Machine-learning estimates, not calculations

ML-predicted r2SCAN+rVV10 predicts that Fe3Al (110) [Fm-3m] grown on V2GaC (0001) [P6_3/mmc] has a work of interfacial separation of 5.19 J m-2.
ML-predicted r2SCAN+rVV10 gives Li2Se (110) [Fm-3m] grown on Sr2GeSe4 (010) [Ama2] a work of interfacial separation of 0.7 J m-2.
ML-predicted r2SCAN+rVV10 predicts that ZnFe2O4 (100) [Fd-3m] grown on FeSe2 (101) [Pnnm] has a work of interfacial separation of 1.64 J m-2.
ML-predicted r2SCAN+rVV10 predicts that Ce (001) on a Sr-ended SrSnO3 (010) substrate (remark: this method failed a lab check: a work of adhesion's change between two substrates) has a work of separation (WoS) of 1.53 J m-2.
ML-predicted r2SCAN+rVV10 gives Ag (001) on a SrVO3 (110) substrate (remark: this method has passed no lab check, and failed one on pairs that react) a work of separation (WoS) of 0.79 J m-2.
ML-predicted r2SCAN+rVV10 gives Pd2B (101) [Pnnm] grown on Sr2Ge (001) [Pnma] (remark: this method failed a lab check: work of separation) a work of interfacial separation of 2.03 J m-2.
ML-predicted r2SCAN+rVV10 predicts that FeNi3 (100) [Pm-3m] grown on VH2 (111) [Fm-3m] has a work of interfacial separation of 4.38 J m-2.
ML-predicted r2SCAN+rVV10 predicts that Fm-3m NaF(100) on Pnna GeAsSe(001) has a work of interfacial separation of 0.22 J m-2.